a-SiO₂/a-HfO₂ (oxide layer: 50% Mg + 50% Sm)
functional: ML-r2SCAN
remark: a learned potential made the glass; this method failed a lab check; the HfO2 is largely crystalline
threshold shift: -0.430 V

a-SiO₂/a-HfO₂ (oxide layer: 50% Al + 50% Sn)
functional: ML-r2SCAN
remark: a learned potential made the glass; this method failed a lab check; the HfO2 is largely crystalline
threshold shift: 0.047 V

amorphous SiO2/HfO2 with an oxide layer of 75% Ag and 25% Tm
functional: ML-r2SCAN
remark: a learned potential made the glass; this method failed a lab check; the HfO2 is largely crystalline
threshold shift: -0.872 V

amorphous SiO₂/HfO₂ interface with 3.6×10¹⁴ polonium atoms per cm² added as an oxide layer
functional: ML-r2SCAN
remark: a learned potential made the glass; this method failed a lab check; the HfO2 is largely crystalline
threshold shift: -0.844 V